## ZnS₀.₁₂₅Se₀.₈₇₅–Al₀.₁₈₇₅Ga₀.₈₁₂₅As₀.₂₅P₀.₇₅ heterointerface on a (001) In₀.₁₂₅Ga₀.₈₇₅As substrate
ML-HSE06+SOC results
remark: this method failed a lab check
electron barrier from ZnS₀.₁₂₅Se₀.₈₇₅ into Al₀.₁₈₇₅Ga₀.₈₁₂₅As₀.₂₅P₀.₇₅: 0.01 eV

## Al0.3125Ga0.6875As0.9375P0.0625/Zn0.1875Cd0.1875Mg0.625S0.3125Se0.6875 on GaAs(001)
ML-HSE06+SOC results
remark: this method failed a lab check
electron barrier from Al₀.₃₁₂₅Ga₀.₆₈₇₅As₀.₉₃₇₅P₀.₀₆₂₅ into Zn₀.₁₈₇₅Cd₀.₁₈₇₅Mg₀.₆₂₅S₀.₃₁₂₅Se₀.₆₈₇₅: -0.24 eV

## InAs–In₀.₀₆₂₅Al₀.₂₅Ga₀.₆₈₇₅As₀.₄₃₇₅Sb₀.₅₆₂₅ heterointerface on a (110) GaSb substrate
ML-HSE06+SOC results
remark: this method failed a lab check
electron barrier from InAs into In₀.₀₆₂₅Al₀.₂₅Ga₀.₆₈₇₅As₀.₄₃₇₅Sb₀.₅₆₂₅: 0.60 eV

## In₀.₁₈₇₅Al₀.₀₆₂₅Ga₀.₇₅As–InAs₀.₁₂₅P₀.₈₇₅ heterointerface on a (001) InP substrate
ML-HSE06+SOC results
remark: this method failed a lab check
electron barrier from In₀.₁₈₇₅Al₀.₀₆₂₅Ga₀.₇₅As into InAs₀.₁₂₅P₀.₈₇₅: 0.10 eV

## ZnSe/In0.5625Ga0.4375As on InP(001)
ML-HSE06+SOC results
remark: this method failed a lab check
electron barrier from ZnSe into In₀.₅₆₂₅Ga₀.₄₃₇₅As: -0.60 eV

## In₀.₈₇₅Al₀.₁₂₅As₀.₃₇₅P₀.₆₂₅–In₀.₉₃₇₅Al₀.₀₆₂₅As₀.₃₁₂₅P₀.₆₈₇₅ heterointerface on a (001) InAs substrate
ML-HSE06+SOC results
remark: this method failed a lab check
electron barrier from In₀.₈₇₅Al₀.₁₂₅As₀.₃₇₅P₀.₆₂₅ into In₀.₉₃₇₅Al₀.₀₆₂₅As₀.₃₁₂₅P₀.₆₈₇₅: -0.05 eV

## CdS₀.₆₂₅Te₀.₃₇₅–Hg₀.₂₅Zn₀.₃₇₅Cd₀.₁₈₇₅Mg₀.₁₈₇₅Se heterointerface on a (001) ZnTe substrate
ML-HSE06+SOC results
remark: this method failed a lab check
electron barrier from CdS₀.₆₂₅Te₀.₃₇₅ into Hg₀.₂₅Zn₀.₃₇₅Cd₀.₁₈₇₅Mg₀.₁₈₇₅Se: -0.14 eV

## In₀.₄₃₇₅Ga₀.₅₆₂₅As₀.₉₃₇₅Sb₀.₀₆₂₅–Al₀.₁₂₅Ga₀.₈₇₅As₀.₃₇₅Sb₀.₆₂₅ heterointerface on a (001) InP substrate
ML-HSE06+SOC results
remark: this method failed a lab check
electron barrier from In₀.₄₃₇₅Ga₀.₅₆₂₅As₀.₉₃₇₅Sb₀.₀₆₂₅ into Al₀.₁₂₅Ga₀.₈₇₅As₀.₃₇₅Sb₀.₆₂₅: 0.64 eV

## In₀.₃₇₅Ga₀.₆₂₅As–Zn₀.₁₈₇₅Mg₀.₈₁₂₅Se heterointerface on a (001) InP substrate
ML-HSE06+SOC results
remark: this method failed a lab check
electron barrier from In₀.₃₇₅Ga₀.₆₂₅As into Zn₀.₁₈₇₅Mg₀.₈₁₂₅Se: 0.92 eV

## In₀.₆₂₅Al₀.₃₇₅P–In₀.₈₇₅Ga₀.₁₂₅P heterointerface on a (001) InP substrate
ML-HSE06+SOC results
remark: this method failed a lab check
electron barrier from In₀.₆₂₅Al₀.₃₇₅P into In₀.₈₇₅Ga₀.₁₂₅P: -0.48 eV

## In0.3125Ga0.6875As/MgS0.8125Se0.1875 on GaAs(110)
ML-HSE06+SOC results
remark: this method failed a lab check
electron barrier from In₀.₃₁₂₅Ga₀.₆₈₇₅As into MgS₀.₈₁₂₅Se₀.₁₈₇₅: 0.76 eV

## AlAs–In₀.₃₁₂₅Al₀.₆₈₇₅As₀.₄₃₇₅Sb₀.₅₆₂₅ heterointerface on a (001) InP substrate
ML-HSE06+SOC results
remark: this method failed a lab check
electron barrier from AlAs into In₀.₃₁₂₅Al₀.₆₈₇₅As₀.₄₃₇₅Sb₀.₅₆₂₅: 0.41 eV

## Al₀.₆₈₇₅Ga₀.₃₁₂₅As₀.₅Sb₀.₅–ZnS₀.₂₅Te₀.₇₅ heterointerface on a (001) Si₀.₅Ge₀.₅ substrate
ML-HSE06+SOC results
remark: this method failed a lab check
electron barrier from Al₀.₆₈₇₅Ga₀.₃₁₂₅As₀.₅Sb₀.₅ into ZnS₀.₂₅Te₀.₇₅: 0.19 eV

## Hg₀.₃₇₅Cd₀.₁₂₅Mg₀.₅Te–Hg₀.₄₃₇₅Mg₀.₅₆₂₅Se heterointerface on a (001) GaSb substrate
ML-HSE06+SOC results
remark: this method failed a lab check
electron barrier from Hg₀.₃₇₅Cd₀.₁₂₅Mg₀.₅Te into Hg₀.₄₃₇₅Mg₀.₅₆₂₅Se: -0.61 eV

## In₀.₃₇₅Al₀.₁₂₅Ga₀.₅As–In₀.₃₇₅Al₀.₆₂₅As heterointerface on a (001) InAs₀.₇₅P₀.₂₅ substrate
ML-HSE06+SOC results
remark: this method failed a lab check
electron barrier from In₀.₃₇₅Al₀.₁₂₅Ga₀.₅As into In₀.₃₇₅Al₀.₆₂₅As: 0.54 eV

## Hg₀.₂₅Mg₀.₇₅S₀.₄₃₇₅Se₀.₅₆₂₅–In₀.₄₃₇₅Al₀.₅₆₂₅As heterointerface on a (001) InP substrate
ML-HSE06+SOC results
remark: this method failed a lab check
electron barrier from Hg₀.₂₅Mg₀.₇₅S₀.₄₃₇₅Se₀.₅₆₂₅ into In₀.₄₃₇₅Al₀.₅₆₂₅As: 0.29 eV